{"formula": "Ga(010)/Ca-terminated orthorhombic perovskite-type CaSnO3(010)", "xc": "ML-r2SCAN+rVV10 with HSE06 band edges", "electron barrier [eV]": 0.35}
{"formula": "LaCuSnS3", "sg": "#62", "xc": "ML-r2SCAN", "hole mass [m_e]": 1.29}
{"formula": "LiNbAs2P2", "sg": "#51", "xc": "ML-r2SCAN", "estimated band gap [eV]": 0.00}
{"formula": "LaPuSe3", "sg": "#62", "xc": "ML-r2SCAN", "formation energy [eV/atom]": -2.15}
{"formula": "crystalline Pt3Ni gate on a-ZrO2", "xc": "ML-r2SCAN", "remark": "a learned potential made the glass", "unrelaxed work of separation [J/m²]": 1.44}
{"formula": "GaGeSe glass (atomic ratio Ga:Ge:Se = 10:11:79)", "xc": "ML-r2SCAN+D3", "remark": "a learned potential made the glass", "formation energy [eV/atom]": -0.16}
{"formula": "Rh(111)/Ti-terminated Mn5Si3-type Ti5Si3(10−11)", "xc": "ML-r2SCAN+rVV10", "remark": "this method failed a lab check", "work of separation [J/m²]": 5.20}
{"formula": "Fm-3m BaTe(100) on Fm-3m TiC(100)", "xc": "ML-r2SCAN+rVV10", "remark": "this method failed a lab check", "work of separation [J/m²]": 0.57}
{"formula": "RbLaO2(0001) [R-3m] contacted by V2AlC(0001) [P6_3/mmc], fit 2", "xc": "ML-r2SCAN+rVV10 with HSE06 band edges", "remark": "this method failed a lab check", "electron barrier [eV]": 4.12}
{"formula": "Sr2PdO3(101) [Immm] on a Cu3NbSe4(110) [P-43m] substrate", "xc": "ML-r2SCAN+rVV10", "remark": "this method failed a lab check", "work of separation [J/m²]": 1.06}
{"formula": "PtSn2 on InAs(001)", "xc": "ML-r2SCAN", "interface energy [J/m²]": 0.73}
{"formula": "BaGeO3(001) [P2_12_12_1] contacted by ScB2(10-11) [P6/mmm], fit 2", "xc": "ML-r2SCAN+rVV10 with HSE06 band edges", "remark": "this method failed a lab check", "electron barrier [eV]": 0.30}
{"formula": "La3MoTa3", "sg": "Cmcm", "xc": "ML-r2SCAN", "estimated band gap [eV]": 0.00}
{"formula": "Li14Ti7BeCd3S25", "sg": "#15", "xc": "ML-r2SCAN", "electronic permittivity by r2SCAN": 7.68}
{"formula": "Rb2Be(SeO4)2·2H2O", "sg": "#14", "case": "(100) slab, from the bulk band edges", "xc": "ML-r2SCAN", "ionization potential [eV]": 7.26}
{"formula": "junction between LaIn0.25Al0.75O3 and Y0.5La0.5ScO3, (001) orientation, at the in-plane lattice constant of SrTiO3", "xc": "an ML model of a dielectric-dependent hybrid + SOC", "remark": "this method failed a lab check", "electron barrier from the first layer into the second [eV]": 0.11}
{"formula": "a-Zr0.6Nb0.4O2.2–Ge interface", "xc": "ML-r2SCAN with hybrid band edges", "remark": "a learned potential made the glass; this method failed a lab check", "electron barrier [eV]": 1.51}
{"formula": "AlGaAs2(100) [P-4m2] [zincblende (110)] contacted by Mo3Ga(110) [Pm-3n]", "xc": "ML-r2SCAN+rVV10 with HSE06 band edges", "remark": "this method failed a lab check", "electron barrier [eV]": 0.94}
{"formula": "CaAl3C2N", "sg": "#194", "xc": "ML-r2SCAN", "static dielectric constant": 21.3}
{"formula": "Mg2ScCr3Se8", "sg": "#166", "xc": "ML-r2SCAN and PBEsol+U", "static dielectric constant": 13.3}
{"formula": "RhIn on ZnS(110)", "xc": "ML-r2SCAN with HSE06 band edges", "remark": "this method failed a lab check", "electron barrier [eV]": 1.67}
{"formula": "film of AuIn2 on Ge(001)", "xc": "ML-r2SCAN with HSE06 band edges", "remark": "this method failed a lab check", "electron barrier [eV]": 0.68}
{"formula": "YAl3(CoO3)4", "sg": "#155", "case": "point defect Ag_Y", "xc": "ML-r2SCAN with HSE06 band edges", "remark": "further charges may be stable", "transition level above valence band (+1/0) [eV]": 0.88}
{"formula": "lithium hexafluorotantalate", "sg": "#148", "case": "point defect H_i, optimal growth conditions for forming the defect", "xc": "ML-r2SCAN with HSE06 band edges", "remark": "further charges may be stable", "formation energy with Fermi level in mid gap [eV]": 0.34}
{"formula": "Cs2Ni(CN)4", "sg": "#12", "xc": "ML-r2SCAN", "bulk modulus [GPa]": 14.6}
{"formula": "Ti5Pd5Pt2", "sg": "#12", "xc": "ML-r2SCAN", "shear modulus [GPa]": 62}
{"formula": "ZnRh6Cu", "sg": "#123", "xc": "ML-r2SCAN", "estimated band gap [eV]": 0.00}
{"formula": "Hf2ThSi3", "sg": "#146", "case": "(01-12) slab", "xc": "ML-r2SCAN+rVV10", "work function [eV]": 3.84}
{"formula": "MgGa2SiAs4", "sg": "I-42m", "case": "Mg vacancy, in the growth that favours it most", "xc": "ML-r2SCAN with HSE06 band edges", "remark": "further charges may be stable", "formation energy with Fermi level in mid gap [eV]": 1.57}
{"formula": "V(110)/X1 oxyorthosilicate-type La2SiO5(−101)", "xc": "ML-r2SCAN+rVV10 with HSE06 band edges", "electron barrier [eV]": 1.86}
{"formula": "Ac2PbSe", "sg": "#123", "xc": "ML-HSE06", "estimated band gap [eV]": 0.00}
{"formula": "Y–Ta–O glass (21.5 at.% Y, 13.2 at.% Ta and 65.3 at.% O)", "xc": "ML-r2SCAN+rVV10", "remark": "a learned potential made the glass", "Young's modulus [GPa]": 110}